Estimates for ideal, clean interfaces

P-6m2 WC(10-10) on Fd-3m Co3O4(100) by ML-predicted r2SCAN+rVV10 (remark: this method failed a lab check: work of separation) → separation work 3.01 J/m^2
orthorhombic ZrSi (001) grown on cubic NaCl (100) by ML-predicted r2SCAN+rVV10 (remark: this method failed a lab check: work of separation) → separation work 0.46 J/m^2
CdI2-type PdTe₂ (0001) grown on face-centered cubic Pt (100) by ML-predicted r2SCAN+rVV10 → separation work 2.58 J/m^2
R3m NiS(02-21) on Im-3m Cr(110) by ML-predicted r2SCAN+rVV10 → separation work 3.64 J/m^2
cubic Laves phase YRh₂ (111) grown on body-centered cubic Nb (110) by ML-predicted r2SCAN+rVV10 → separation work 3.55 J/m^2
hexagonal WB₂ (10-12) grown on body-centered cubic Na (110) by ML-predicted r2SCAN+rVV10 → separation work 1.59 J/m^2
α-Ti₃SiC₂ (0001) grown on tetragonal V₃B₂ (110) by ML-predicted r2SCAN+rVV10 → separation work 5.36 J/m^2
P63/mmc AuSn(10-11) on Fm-3m KCl(100) by ML-predicted r2SCAN+rVV10 (remark: this method failed a lab check: work of separation) → separation work 0.35 J/m^2
tetragonal Ni₃P (100) grown on WC-type ZrTe (10-10) by ML-predicted r2SCAN+rVV10 → separation work 1.36 J/m^2
orthorhombic NiSi (001) grown on α-GaF₃ (01-12) by ML-predicted r2SCAN+rVV10 (remark: this method failed a lab check: work of separation) → separation work 1.06 J/m^2
Fm-3m GeTe(111) on Fd-3m Ge(110) by ML-predicted r2SCAN+rVV10 → separation work 0.84 J/m^2
body-centered cubic Mo (110) grown on hexagonal V₂AlC (0001) by ML-predicted r2SCAN+rVV10 → separation work 6.07 J/m^2
B2 PrHg (110) grown on orthorhombic Y₄C₅ (010) by ML-predicted r2SCAN+rVV10 → separation work 2.05 J/m^2
body-centered cubic Nb (110) grown on tetragonal ZrH₂ (101) by ML-predicted r2SCAN+rVV10 → separation work 2.99 J/m^2
tetragonal Ta₂Ni (110) grown on hexagonal close-packed Os (10-11) by ML-predicted r2SCAN+rVV10 → separation work 6.57 J/m^2
cubic Ag₂O (110) grown on spinel Ag₂MoO₄ (111) by ML-predicted r2SCAN+rVV10 → separation work 1.01 J/m^2
rhombohedral Bi (0001) grown on monoclinic CuAl (001) by ML-predicted r2SCAN+rVV10 → separation work 1.02 J/m^2
B2 SmRh (110) grown on cubic V₃Ge (100) by ML-predicted r2SCAN+rVV10 → separation work 3.29 J/m^2
P63/mmc Mg(10-10) on I4/mmm Sr2ZnN2(001) by ML-predicted r2SCAN+rVV10 (remark: this method failed a lab check: work of separation) → separation work 0.91 J/m^2
hexagonal Mo₂GaC (0001) grown on cubic Pd₁₆S₇ (110) by ML-predicted r2SCAN+rVV10 → separation work 3.93 J/m^2
tetragonal YSi₂ (103) grown on monoclinic HgCdO₂ (11-1) by ML-predicted r2SCAN+rVV10 (remark: this method failed a lab check: work of separation) → separation work 2.01 J/m^2
cubic LuPd (100) grown on tetragonal CoPt (001) by ML-predicted r2SCAN+rVV10 → separation work 3.96 J/m^2
Al₃Sc (111)/LiTaO₃ (10−10) stack by ML-predicted r2SCAN+rVV10 (remark: this method failed a lab check: a work of adhesion's change between two substrates) → ideal work of separation (W_sep) 1.28 J/m^2
zircon-type NbBO₄ (110) grown on zinc-blende AgI (111)B by ML-predicted r2SCAN+rVV10 → separation work 0.2 J/m^2
trigonal TiSe₂ (0001) grown on trigonal SrSb₂O₆ (11-20) by ML-predicted r2SCAN+rVV10 (remark: this method failed a lab check: work of separation) → separation work 0.3 J/m^2
P63/mmc Nb4AlC3(0001) on Fm-3m LiCl(100) by ML-predicted r2SCAN+rVV10 (remark: this method failed a lab check: work of separation) → separation work 0.44 J/m^2
cubic Laves phase NdMg₂ (111) grown on rhombohedral Sr₃P₂O₈ (0001) by ML-predicted r2SCAN+rVV10 (remark: this method failed a lab check: work of separation) → separation work 0.75 J/m^2
cubic HfN (100) grown on cubic V₃Ge (110) by ML-predicted r2SCAN+rVV10 → separation work 4.4 J/m^2
orthorhombic Pd₃Te₂ (010) grown on tetragonal CuInSe₂ (110) by ML-predicted r2SCAN+rVV10 (remark: this method failed a lab check: work of separation) → separation work 0.93 J/m^2
orthorhombic CoGe₂ (111) grown on orthorhombic perovskite SrRuO₃ (010) by ML-predicted r2SCAN+rVV10 → separation work 2.34 J/m^2
Fd-3m Ge(100) on P2/c GdTaO4(010) by ML-predicted r2SCAN+rVV10 → separation work 0.57 J/m^2
cubic FeRh (100) grown on cubic YH₂ (110) by ML-predicted r2SCAN+rVV10 → separation work 2.21 J/m^2